Neural-network predictions for real and hypothetical materials (not calculations):

formula  symmetry  method  remark  result
hexagonal As1 Ge2 Rh3 Sc3  P-62m  ML-DFT (r2SCAN)  -  imaginary dielectric function ε_2 (interband only) at 5 eV 8.7
orthorhombic Ag5 Ir5 Y2  Pmmm  ML-DFT (r2SCAN)  -  VLT (10 nm film) 20.8 %
monoclinic Cu1 O3 V1  C2/m  ML-DFT (r2SCAN)  -  vibrational contribution to the free energy at 200 K 55.3 meV per atom
orthorhombic ordered K8I3Br1.5Cl1.5O  Imm2  ML-r2SCAN+SOC  -  valence-band spin-splitting strength α_v 0.0771 eV Å
tetragonal Gd2 Ge2 O7  P41212  ML-r2SCAN and HSE06  -  C33 255 GPa
Li3Cu2Al3  Cmcm  ML-DFT (r2SCAN)  -  lowest plasmon frequency 13.3 eV
rhombohedral Cr9 Dy3 Sb2 Ti3 V3  R-3  ML-DFT (r2SCAN)  4f moments left out  total magnetic moment per atom 0.002 μB/atom
monoclinic Be1 N4 Re1 Sr2  P21/m  ML-DFT (r2SCAN)  -  formation energy E_f calculated with spin–orbit coupling (SOC) -0.95 eV per atom